Predictions of a model fitted to DFT (not simulated directly):

ML-r²SCAN+rVV10 predicts that Bi1 Ge1 Li1 S4 (P4/nnc) (evaluated at temperature T = 300 K) has an isotopically pure lattice thermal conductivity of 1.5 W/(m·K).
ML-r²SCAN gives Bi1 Ca1 O6 V1 Zn1 (Ama2) a κL (avg., isotopically pure, 300 K, r2SCAN-BTE) of 1.6 W/(m·K).
ML-r²SCAN predicts that Ga3 N24 Nb11 Si2 (P1̄) (evaluated at temperature T = 300 K) has an isotopically pure lattice thermal conductivity of 7 W/(m·K).
ML-r²SCAN predicts that Sr3SnO (Pm-3m) (at 300 K) has an isotopically pure lattice thermal conductivity of 4 W/(m·K).
ML-r²SCAN predicts that thortveitite-type Er₂Si₂O₇ (evaluated at temperature T = 300 K) has an isotopically pure lattice thermal conductivity of 9 W/(m·K).
ML-r²SCAN+rVV10 gives Al1 Ca1 Ga1 Se4 (Ama2) a κL (avg., isotopically pure, 300 K, r2SCAN-BTE) of 1.7 W/(m·K).
ML-r²SCAN+rVV10 gives Ag1 In1 Mg2 Se4 (Cm) a κL (avg., isotopically pure, 300 K, r2SCAN-BTE) of 1.2 W/(m·K).
ML-r²SCAN+rVV10 gives Br2 Ca1 (I4̄2d) (evaluated at temperature T = 300 K) an isotopically pure lattice thermal conductivity of 0.6 W/(m·K).
ML-r²SCAN gives Bi1 Br1 Cd1 S2 (C2/m) (evaluated at temperature T = 300 K) an isotopically pure lattice thermal conductivity of 1.0 W/(m·K).
ML-r²SCAN+rVV10 predicts that Be1 Ca4 Cd1 Se10 Sr4 (P1̄) (evaluated at temperature T = 300 K) has an isotopically pure lattice thermal conductivity of 1.7 W/(m·K).
ML-r²SCAN gives F1 Mg2 Sb1 (I4₁/amd) (evaluated at temperature T = 300 K) an isotopically pure lattice thermal conductivity of 2.6 W/(m·K).
ML-r²SCAN gives Br2 Cd1 Cs1 I1 (C2) (evaluated at temperature T = 300 K) an isotopically pure lattice thermal conductivity of 0.26 W/(m·K).